Machine-learning estimates, not calculations

With ML-estimated r2SCAN+rVV10, we obtain for P6/mmm YGa2(0001) on I-42d CuGaS2(110) (remark: this method failed a lab check: work of separation) a work of separation of 2.31 J/m².
Calculations on P63/mmc Ta3AlC2(0001) on Pm-3m Ti3InN(111) with ML-estimated r2SCAN+rVV10 yield a work of separation of 5.42 J/m².
Calculations on hexagonal Ti₂GaC (0001)/tetragonal CaGeN₂ (101) with ML-estimated r2SCAN+rVV10 (remark: this method failed a lab check: work of separation) yield a work of separation of 2.93 J/m².
With ML-estimated r2SCAN+rVV10, we obtain for hexagonal SrAg₅ (112̄1)/hexagonal Ti₂GaC (0001) a work of separation of 2.82 J/m².